Machine-learning estimates, not calculations

Compound	Theory	Remark	Work of separation [J/m²]
P-31m BaSb2O6(10-11) on F-43m InSb(110)	surrogate r²SCAN+rVV10	-	0.63
P21/m Ir4Si5(001) on F-43m AgI(111)B	surrogate r²SCAN+rVV10	this method failed a lab check: work of separation	1.08